Surrogate-model predictions

Calculations on orthorhombic TaNi<sub>3</sub>(001) on a monoclinic NbTe<sub>2</sub>(20-1) substrate with ML-predicted r2SCAN+rVV10 yield a work of separation per unit area of 1.82 J/m2.

Calculations on cubic MgSe(100) on a tetragonal BaSrTi<sub>2</sub>O<sub>6</sub>(110) [perovskite (100)] substrate with ML-predicted r2SCAN+rVV10 yield a work of separation per unit area of 0.95 J/m2.

Calculations on tetragonal Co<sub>2</sub>B(110) on a rhombohedral Ni<sub>3</sub>Se<sub>2</sub>(10-11) substrate with ML-predicted r2SCAN+rVV10 yield a work of separation per unit area of 2.56 J/m2.

With ML-predicted r2SCAN+rVV10, we obtain for Pnnm Ti2Se(010) on P6/mmm ThIr5(10-10) a work of separation per unit area of 4.27 J/m2.

Calculations on monoclinic Ni<sub>3</sub>Sn<sub>4</sub>(001) on a rhombohedral Ni<sub>3</sub>Se<sub>2</sub>(01-12) substrate with ML-predicted r2SCAN+rVV10 yield a work of separation per unit area of 1.35 J/m2.

Calculations on cubic PrCd(100) on a hexagonal Ti(10-10) substrate with ML-predicted r2SCAN+rVV10 yield a work of separation per unit area of 2.67 J/m2.

With ML-predicted r2SCAN+rVV10, we obtain for molybdenum disilicide-structured MoSi<sub>2</sub>(101) covered by Sr(111) (remark: this method has passed no lab check, and failed one on pairs that react) an interface separation energy of 2.12 J/m2.

With ML-predicted r2SCAN+rVV10, we obtain for cubic Ir(111) on a cubic TbAs(100) substrate a work of separation per unit area of 2.96 J/m2.